Output of a DFT surrogate for real and hypothetical materials (not first-principles results)

ML-r2SCAN with HSE06 band edges run on tetragonal ordered CuIn0.5Ga0.5S2 (I-4), Pd dopant on an In site (remark: further charges may be stable) finished: (-/0) level relative to the valence band maximum = 0.88 eV
ML-r2SCAN meta-GGA run on hexagonal LaHf3Be4Ge4 (P-6m2) finished: room-temperature resistivity = 18.3 μΩ·cm
ML-HSE06 hybrid DFT run on monoclinic La6SbAs3S2 (C2/m) finished: predicted band gap Eg = 0.00 eV
ML-r2SCAN+rVV10 with HSE06 band edges run on cubic K2PdCl6 (110)/cubic InP (110) heterostructure finished: band offset VBM(K2PdCl6) − VBM(InP) = -1.44 eV
ML-r2SCAN meta-GGA run on hexagonal CaLaCCl (P6_3mc) finished: shear elastic modulus = 29.0 GPa
ML-r2SCAN+rVV10 with HSE06 band edges run on Ir (111)–monolayer HfSe2 interface (remark: this method failed a lab check) finished: Ec − EF at the interface = 0.43 eV
ML-r2SCAN meta-GGA run on orthorhombic Cu3Y2Sn (Cmcm) finished: ΔHf = -0.41 eV per atom
ML-r2SCAN+rVV10 on a learned potential's paths run on Bi2S3 (Pnma), S migration by the interstitial mechanism, path: the easiest finished: migration energy barrier = 0.49 eV
ML-r2SCAN meta-GGA run on monoclinic ScMoO4F(100) (C2/m), from the bulk band edges finished: ionization potential (IP) = 9.38 eV
ML-HSE06 hybrid DFT run on tetragonal Li2BaPbS4(101) (I-42m), from the bulk band edges finished: ionization potential (IP) = 5.41 eV
ML-r2SCAN+rVV10 run on ZrSiTe–monolayer MoSSe (S side down) interface finished: Wad (unrelaxed) = 0.29 J/m^2
ML-r2SCAN+rVV10 with HSE06 band edges run on rhombohedral KPrO2 (0001)/pyrochlore-type La2Zr2O7 (110) heterostructure (remark: 4f levels left out) finished: band offset VBM(KPrO2) − VBM(La2Zr2O7) = 1.65 eV
ML-r2SCAN meta-GGA run on Nb5Si3/Ge (111) interface finished: interfacial energy = 1.20 J/m^2
ML-r2SCAN and HSE06 run on trigonal Be35RhO36 (P3m1) finished: static dielectric constant ε0 = 7.1
ML-RPBE run on orthorhombic AgSbTeAs(001) (Cmmm) finished: hydrogen adsorption energy calculated with the RPBE functional = 0.25 eV
ML-r2SCAN+rVV10 with HSE06 band edges run on cubic SrS (100)/hexagonal Na3As (0001) heterostructure finished: band offset VBM(SrS) − VBM(Na3As) = -1.80 eV